* Cl₁₀CrAs₁₄O₄I₂ in R3̄m, No. 166: ML-r²SCAN+rVV10 shear elastic modulus 8 GPa
* RbF(100) [Fm3̄m]/RhAlN₂(100) [Pmc2₁] [wurtzite (11-20)] interface: ML-r²SCAN+rVV10 (remark: this method failed a lab check) work of separation 1.1 J m-2
* sodium copper sulfide (NaCu₃S₂) in Fd3̄m, No. 227: ML-r²SCAN+rVV10 heat of formation -0.5 eV atom⁻¹
* calcium yttrium molybdenum nitride (Ca₃YMoN₅) in C2/c, No. 15: ML-r2SCAN heat of formation -1.3 eV atom⁻¹
* La2Ni2Pd in Fmm2: ML-r2SCAN shear elastic modulus 15 GPa
* lanthanum hafnium barium oxide glass (La₀.₄₃Hf₀.₄₁Ba₀.₁₆O₁.₆₂₅): ML-r2SCAN (remark: a learned potential made the glass) static dielectric constant 20
* Ag₂Li₃NaRb₂O₄ in P1̄, No. 2: ML-r2SCAN high-frequency dielectric constant ε_∞ (r2SCAN) 3.5
* S-Si-Ge-Sb-Se glass (18 at.% Si, 13 at.% Ge, 8 at.% Sb and 7 at.% Se, balance S): an ML model of a learned potential volumetric mass density 2.6 g/cm^3